{"compound": "HgIn(11-20) [R-3m]/TaIrTe4(001) [Pmn2_1] junction", "method": "ML-r2SCAN+rVV10", "remark": "this method failed a lab check", "work of separation [J/m²]": 0.49}
{"compound": "R-3m PtCoO2(01-12) on Fd-3m Ge(100), fit 2", "method": "ML-r2SCAN+rVV10", "remark": "this method failed a lab check", "work of separation [J/m²]": 1.74}
{"compound": "MgAl2O4(110) [Fd-3m]/LaRh(001) [Cmcm] junction", "method": "ML-r2SCAN+rVV10", "remark": "this method failed a lab check", "work of separation [J/m²]": 1.85}
{"compound": "Ia-3 Sc2O3(100) on Im-3 IrP3(100)", "method": "ML-r2SCAN+rVV10", "remark": "this method failed a lab check", "work of separation [J/m²]": 1.45}